According to ML-r2SCAN+rVV10, amorphous Sb18As10Se41Te31 (remark: a learned potential made the glass) has an E_form of -0.03 eV atom⁻¹. At the ML-r2SCAN+rVV10 level, a-In-Nb-Ag-Sb (11 at.% Nb, 11 at.% Ag and 7 at.% Sb, balance In) (remark: a learned potential made the glass) shows an E_form of 0.07 eV atom⁻¹. At the ML-r2SCAN+rVV10 level, amorphous Mo78Ga22 oxide (remark: a learned potential made the glass) shows an E_form of -2.22 eV atom⁻¹. At the ML-DFT-r2SCAN level, a-Al-Zr (14 at.% Zr, balance Al) (remark: a learned potential made the glass) shows an E_form of -0.10 eV atom⁻¹. According to ML-r2SCAN+rVV10, melt-quenched amorphous hafnium zirconium lanthanum oxide (Hf0.86Zr0.1La0.04O1.98) (remark: a learned potential made the glass) has an E_form of -3.73 eV atom⁻¹. According to ML-r2SCAN+rVV10, melt-quenched amorphous Ba-Sr-O (cation ratio Ba:Sr = 96:4) (remark: a learned potential made the glass) has an E_form of -2.70 eV atom⁻¹. At the ML-r2SCAN+rVV10 level, melt-quenched amorphous Al-B (45 at.% B, balance Al, mass density 2.501 g cm⁻³) (remark: a learned potential made the glass) shows an E_form of 0.19 eV atom⁻¹. According to ML-r2SCAN+rVV10, melt-quenched amorphous hafnium magnesium lanthanum oxide (Mg/(Hf+Mg+La) = 0.33, La/(Hf+Mg+La) = 0.05) (remark: a learned potential made the glass) has an E_form of -3.53 eV atom⁻¹.